Estimated by a model fitted to DFT

Task: estimate the ML-predicted r2SCAN+rVV10 result for MoTe2(001) (P21/m) on PbS(111) (Fm-3m) (remark: this method failed a lab check: work of separation).
Answer: work of separation 0.3 J/m²

Task: estimate the ML-predicted r2SCAN+rVV10 result for I4/mmm Ba2PbO4(112) on P-3m1 BaMg2Bi2(10-11).
Answer: work of separation 1.29 J/m²